ML estimates for known or invented materials (not calculations):

Crystal  Symmetry  Method  c$_V$(298 K) [J/(g K)]
As$_2$S$_3$  #12  ML-r2SCAN+rVV10  0.466